compound, symmetry, method, constringence
Cs4As2O5, Cm, ML-r²SCAN shifted to the HSE06 gap, 26
triclinic MgFeNiSn2F16, #2, ML-r²SCAN+U shifted to the HSE06 gap, 23